Task: estimate the ML-r2SCAN+U and HSE06 result for CdFe2Se4 (space group Fd-3m, No. 227).
Answer: static dielectric constant 19.6

Q: What does ML-r2SCAN give for SiO2/HfO2 (amorphous, oxide dipole layer with Ce/Yb = 75/25) (remark: a learned potential made the glass; this method failed a lab check; the HfO2 is largely crystalline)?
A: The shift in threshold voltage is -0.405 V.